At the ML-r2SCAN+rVV10 level, Cd4RbAs2Sb (R-3m) shows an optical reflectivity R at 650 nm of 38.5 %.